Substitutional Ge on the B site (GeB) in BP (space group F-43m) was studied in ML-HSE06 (remark: further charges may be stable), where its transition level above valence band (+1/0) equals 1.92 eV. Within ML-HSE06, substitutional F on the O site (FO) in Sr$_4$RhTaO$_8$ (space group Cmmm) (remark: further charges may be stable) is found to have a transition level above valence band (+1/0) of 2.30 eV. Sb on Mg's site in MgAgSbTe3 (space group P21/m) was studied in ML-HSE06 (remark: further charges may be stable), where its transition level above valence band (+1/0) equals 0.64 eV. Dy on Li's site in LiMgP (space group P-43m) was studied in ML-HSE06 (remark: further charges may be stable; 4f levels left out), where its transition level above valence band (+1/0) equals 2.14 eV. Interstitial P (P$_{i}$) in GaP (space group F-43m) was studied in ML-r2SCAN with HSE06 band edges (remark: further charges may be stable), where its transition level above valence band (+1/0) equals 0.83 eV. Within ML-r2SCAN with HSE06 band edges, La on Zn's site in Na2ZnSiSe4 (space group Pmn21) (remark: further charges may be stable) is found to have a transition level above valence band (+1/0) of 2.40 eV. A missing N atom (VN) in ordered In$_{0.25}$Ga$_{0.75}$N (space group P6$_3$mc) was studied in ML-DD-RSH-CAM (remark: further charges may be stable), where its transition level above valence band (+1/0) equals 2.47 eV. Within ML-DD-RSH-CAM, a missing O atom (VO) in MgBeO$_2$ (space group P3m1) (remark: further charges may be stable) is found to have a transition level above valence band (+1/0) of 5.18 eV. Within ML-HSE06, substitutional Sb on the Sn site (SbSn) in Cu$_2$ZnSnSeS$_3$ (space group P1) (remark: further charges may be stable) is found to have a transition level above valence band (+1/0) of 0.62 eV. Within ML-r2SCAN+rVV10 with HSE06 band edges, substitutional Cr on the Cd site (CrCd) in CdTe (space group P6$_3$mc) (remark: further charges may be stable) is found to have a transition level above valence band (+1/0) of 0.27 eV. Substitutional La on the Ca site (LaCa) in CaMg$_2$As$_2$ (space group P-3m1) was studied in ML-r2SCAN with HSE06 band edges (remark: further charges may be stable), where its transition level above valence band (+1/0) equals 1.85 eV. Within ML-r2SCAN with HSE06 band edges, interstitial O (O$_{i}$) in RbTlGeO$_3$ (space group P-1) (remark: further charges may be stable) is found to have a transition level above valence band (+1/0) of 0.67 eV. Within ML-r2SCAN with HSE06 band edges, Cl on O's site in CaMg(CO3)2 (space group R-3) (remark: further charges may be stable) is found to have a transition level above valence band (+1/0) of 4.34 eV. Substitutional F on the O site (FO) in Ag$_2$Ti$_4$O$_9$ (space group C2/m) was studied in ML-HSE06 (remark: further charges may be stable), where its transition level above valence band (+1/0) equals 2.54 eV. An interstitial H atom (H$_{i}$) in Ag$_2$CuAsO$_4$ (space group P1) was studied in ML-HSE06 (remark: further charges may be stable), where its transition level above valence band (+1/0) equals 0.99 eV. Sc on the Ca site (ScCa) in Ca$_3$ScInN$_4$ (space group C2/m) was studied in ML-r2SCAN with HSE06 band edges (remark: further charges may be stable), where its transition level above valence band (+1/0) equals 2.13 eV. Within ML-HSE06, the Cd self-interstitial (Cd(i)) in triclinic ordered Hg0.125Cd0.875GaPS (space group P1, No. 1) (remark: further charges may be stable) is found to have a transition level above valence band (+1/0) of 1.80 eV. Substitutional Gd on the Al site (GdAl) in Al$_4$GeAs$_2$Se (space group P-42m) was studied in ML-HSE06 (remark: further charges may be stable; 4f levels left out), where its transition level above valence band (+1/0) equals 0.16 eV. Within ML-DD-RSH-CAM, substitutional Zn on the Cu site (ZnCu) in ordered CuIn$_{0.5}$Al$_{0.5}$S$_2$ (space group I-42m) (remark: further charges may be stable) is found to have a transition level above valence band (+1/0) of 2.36 eV. Within ML-DD-RSH-CAM, substitutional Ge on the P site (GeP) in Rb$_5$AgP$_2$ (space group P6$_3$/mmc) (remark: further charges may be stable) is found to have a transition level above valence band (+1/0) of 0.69 eV. Substitutional Cr on the Mg site (CrMg) in MgSnAsP (space group I2$_1$2$_1$2$_1$) was studied in ML-r2SCAN+rVV10 with HSE06 band edges (remark: further charges may be stable), where its transition level above valence band (+1/0) equals 0.46 eV. Within ML-HSE06, a missing C atom (VC) in C$_{12}$H$_{10}$ClFN$_2$O$_2$ (space group P-1) (remark: further charges may be stable) is found to have a transition level above valence band (+1/0) of 0.12 eV. Substitutional Ba on the Mn site (BaMn) in LaMnN$_3$ (space group C2/m) was studied in ML-HSE06 (remark: further charges may be stable), where its transition level above valence band (+1/0) equals 0.73 eV. Within ML-r2SCAN with HSE06 band edges, Cr on Cu's site in YCuTeS (space group P21/c) (remark: further charges may be stable) is found to have a transition level above valence band (+1/0) of 0.49 eV.